# Surrogate-model predictions for possibly hypothetical materials (not first-principles results)

Calculations on the interchange of one Ba atom and one Y atom in BaYO(BO3) (#62) (charge: 0) with ML-r²SCAN yield an energy to exchange two nearby atoms of 1.83 eV.

With ML-r²SCAN+rVV10, we obtain for ML tungsten disulfide on a zirconium ditelluride electrode a unrelaxed work of separation of 0.27 J/m².

Calculations on the (001) surface of CoIn2 (P-1) with ML-RPBE yield an adsorption energy of S by RPBE of -0.79 eV.

Calculations on the thallium self-interstitial in Tl7AlP8 (#216) (growth conditions most conducive to defect formation) with ML-r²SCAN+rVV10 with HSE06 band edges (remark: further charges may be stable) yield a formation energy with Fermi level in mid gap of 1.61 eV.

With ML-r²SCAN, we obtain for the (311) surface of ScTe (Fm-3m) a surface energy of 0.49 J/m².

With ML-r²SCAN+rVV10, we obtain for glassy In21.6P7.9Sn4.3Ga2.2O64 (remark: a learned potential made the glass) a Young's modulus of 93 GPa.

With ML-r²SCAN+rVV10, we obtain for glassy La25Al9.8Ti4.3O60.9 (remark: a learned potential made the glass) a formation energy of -3.59 eV/atom.

Calculations on hexagonal InGaO3 (0001) grown on tetragonal HfSiS (001) with ML-r²SCAN+rVV10 (remark: this method failed a lab check) yield a work of separation of 0.60 J/m².

With ML-r²SCAN+rVV10, we obtain for Ba2PH (P21/c) a mean electron mass of 0.82 electron masses.

Calculations on glassy Si29.1Ta3.6O67.3 with ML-r²SCAN (remark: a learned potential made the glass) yield a formation energy of -2.92 eV/atom.

With ML-r²SCAN+U, we obtain for the interchange of one Cs atom and one Ni atom in Cs2NiAtO6 (#12) (charge: 0) an energy to exchange two nearby atoms of 3.70 eV.

Calculations on the yttrium (0001)–Sr-terminated strontium hafnate (101) interface with ML-r²SCAN+rVV10 with HSE06 band edges yield an electron barrier of 1.15 eV.

Calculations on P2H31C14NO7 (#166) with ML-r²SCAN+rVV10 yield a hole mass of 9.7 m_e.

Calculations on the (100) surface plane of CsScGaP5O16 (#15) with ML-r²SCAN yield an ionization potential of 7.35 eV.

With ML-HSE06, we obtain for ordered ZnSiAs0.5P1.5 (#5) a predicted band gap of 1.88 eV.

With ML-r²SCAN+rVV10, we obtain for Pm-3m SrZrO3(100) on Imma SiB3(010) (remark: this method failed a lab check) a work of separation of 1.75 J/m².